Estimates from a network trained on simulations for materials that may not exist (not calculations)

When a-Sb47Ge43Se10 is calculated with ML-HSE06 (remark: a learned potential made the glass), the predicted Eg excluding tail states is 1.27 eV.

When amorphous As3Ge3Si4Te90 is calculated with ML-r2SCAN+D3 (remark: a learned potential made the glass), the predicted Eg excluding tail states is 0.89 eV.